| formula | symmetry | case | method | remark | result |
|---|---|---|---|---|---|
| cubic GeTe (111) deposited on Sb2Se3 (100) | - | - | ML-r2SCAN+rVV10 with HSE06 band edges | - | barrier height for holes going from GeTe to Sb2Se3 1.27 eV |
| amorphous 82.5SiO2–13Al2O3–4.5CaO (mol%) | - | - | ML-r2SCAN+rVV10 | a learned potential made the glass | mass density (ρ) 2.36 g/cm^3 |
| Fe5RuSi2 | P-4m2 | - | ML-r2SCAN | - | estimated bandgap 0.00 eV |
| Ti5Pd6Al | Cc | neutral Ti vacancy, Ti-rich | ML-r2SCAN | - | energy of formation 1.59 eV |
| amorphous 50TiO2–36.4SiO2–13.6Y2O3 (mol%) | - | - | ML-HSE06 | a learned potential made the glass | estimated band gap including tail states 4.42 eV |
| amorphous Sb52Ge18Si30 | - | - | ML-r2SCAN+rVV10 | a learned potential made the glass | mass density (ρ) 5.19 g/cm^3 |
| Ra2SmNbO6 | Fm-3m | (111) surface, from the bulk band edges | ML-r2SCAN | 4f levels left out | IP 2.98 eV |
| Dy2Fe2CuRu | C2/m | - | ML-r2SCAN | - | modulus of rigidity (G) 44.0 GPa |